Every entry in this file is a machine-learned estimate of what the listed functional would return, not a calculated or measured result. Some random noise has been added.

The table lists the estimated HSE06 neutral-pair binding energy (positive when the pair is more stable than its separate neutral parts) for an extra Zn atom between lattice sites with an extra Mo atom between lattice sites as its nearest neighbour in wurtzite BeO as -0.4 eV.
With the estimated HSE06 functional, the binding energy (separated minus paired, all defects neutral) for a defect pair in Cu2O with one Sc atom in an interstitial position next to an extra Mo atom between lattice sites works out to 2.09 eV.
Method: estimated HSE06; property: neutral-state binding energy; structure: a defect pair in zinc-blende GaAs with In substituting for Ga next to a vacancy left by a missing Ga atom; value: 0.4 eV.
Evaluating the binding energy for a single C interstitial taken up by a vacant Ge site in SiGe, ordered as zinc blende (the real alloy is random) (remark: all defects neutral) with estimated HSE06 gives 3.6 eV.
Within estimated HSE06, the neutral binding energy (referenced to the two isolated neutral defects, positive if pairing is favoured) for Pd substituting for Ge in the first coordination shell of W on the Ge sublattice in SiGe, ordered as zinc blende (the real alloy is random) comes to 0.4 eV.
For a layer of Cd(0001) on a substrate of YTaO4(-111) (M′-fergusonite structure) with 2.9 atoms/nm² of N sandwiched between them (remark: this method failed a lab check: a work of adhesion's change between two substrates), the estimated r2SCAN+rVV10 film-substrate work of separation (including relaxation, with the impurity remaining on the surface where it is more stable) is 1.0 J/m2.
Estimated HSE06 puts the pairwise binding energy for the nearest-neighbour configuration of Ba substituting for Si and one Na atom in place of a host Si atom in SiGe, ordered as zinc blende (the real alloy is random) (remark: all defects neutral) at 1.8 eV.
Density functional theory with estimated HSE06 puts the binding energy (drop in energy from two distant neutral defects to one neutral pair) for one Be atom in place of a host Ge atom immediately neighbouring the C_i defect in SiGe, ordered as zinc blende (the real alloy is random) at about 2.6 eV.
Method: estimated HSE06; property: complex binding energy (sum of the two neutral formation energies minus that of the neutral pair); structure: the 1NN complex of Sc substituting for Ge with Li on the Ge sublattice in SiGe; value: 3.0 eV.
With exchange and correlation described by estimated HSE06, the attachment energy (one extra neutral interstitial joining a neutral cluster, positive if bound) for the defect in silicon made by adding vanadium at an interstitial site to a monovacancy with three In substituted in its first shell is 1.8 eV.
Q: What is the estimated HSE06 binding energy (cost of moving the two defects far apart, all species neutral) for the first-neighbour pair formed by one H atom in an interstitial position and S on the O sublattice in monoclinic HfO2? A: 0.33 eV.
Checked the estimated HSE06 total association energy (energy released when the vacancy and all dopants come together, all species neutral) for the vacancy-dopant cluster MgPV in Ge (Fd-3m) and got about 3.2 eV.
Estimated HSE06 | a complex of the O_N substitutional defect and the S interstitial at nearest-neighbour separation in bulk hexagonal BN (remark: all defects neutral) | pairwise binding energy | 4.6 eV
The estimated r2SCAN value of the work of adhesion (energy per area to part the interface into relaxed surfaces, leaving the impurity where the energy is lower) for Li2O(111) (antifluorite structure) coated with Sn(100), with 10.2 atoms/nm² of O at the boundary (remark: not checked against measurements) is 0.38 J/m2.
The predicted binding energy (separated minus paired, all defects neutral) for a defect pair in Si with a single Ca atom replacing Si next to a substitutional H atom, using estimated HSE06, is 3.18 eV.
Estimated relaxed film-substrate work of separation for the interface between Cu(001) and rock salt-type TaN(001) containing S at a coverage of 0.75 ML (remark: this method has passed no lab check, and failed one on pairs that react) (estimated r2SCAN+rVV10): 2.51 J/m².
